Provenance: each value below was estimated by a machine-learned model emulating the named method, and none was calculated or measured. Some random noise has been added.

ML-predicted HSE06 predicts the pair stabilization energy (energy saved by combining two neutral defects into a neutral complex) for the Y-on-Si substitution with F occupying one Si site as its nearest neighbour in SiGe, ordered as zinc blende (the real alloy is random) to be 2.6 eV.
Evaluating the total vacancy-dopant binding energy for a vacancy whose nearest neighbours include one Sn and three Bi in germanium (remark: all defects neutral) with ML-predicted HSE06 gives about 5.22 eV.
In ML-predicted HSE06, the interstitial trapping energy (energy before capture minus energy after, neutral charge states throughout) associated with a vacancy decorated with three B on adjacent substitutional sites in silicon with Ni at an interstitial site attached is 2.4 eV.
Estimated pair dissociation energy (energy needed to split the neutral pair into isolated neutral defects) for a complex of an extra B atom between lattice sites and the In-on-Si substitution at nearest-neighbour separation in SiGe, ordered as zinc blende (the real alloy is random) (ML-predicted HSE06): 1.02 eV.
For one F atom in an interstitial position immediately neighbouring substitutional Li on the Ge site in SiGe, ordered as zinc blende (the real alloy is random), the ML-predicted HSE06 pair binding energy (neutral charge states, negative if unbound) is 2.25 eV.
The interstitial trapping energy obtained with ML-predicted HSE06 for an interstitial F atom trapped by the PV cluster in Ge (Fd-3m) (remark: all defects neutral) is 2.08 eV.
At the ML-predicted HSE06 level, the association energy (energy released on pairing, with all species neutral) for a defect pair in SiGe, ordered as zinc blende (the real alloy is random) with C at an interstitial site next to an extra B atom between lattice sites is 2.92 eV.
The ML-predicted HSE06 attachment energy (one extra neutral interstitial joining a neutral cluster, positive if bound) for a vacancy with one N on neighbouring lattice sites in Ge after capturing an extra B atom between lattice sites is 4.9 eV.
Result for a complex of one vacancy and three Se on adjoining lattice sites in Ge (Fd-3m) with the Co interstitial attached, ML-predicted HSE06 level, incremental binding energy (separate cluster and interstitial minus the combined complex, all neutral): about 1.5 eV.
Next is a dopant-vacancy complex of composition B3V in Si with the W interstitial attached, where ML-predicted HSE06 puts the interstitial trapping energy (energy before capture minus energy after, neutral charge states throughout) at about 4.3 eV.
Result for a complex of the Mn interstitial and O on the Si sublattice at nearest-neighbour separation in silicon, ML-predicted HSE06 level, neutral binding energy (referenced to the two isolated neutral defects, positive if pairing is favoured): about 1.92 eV.
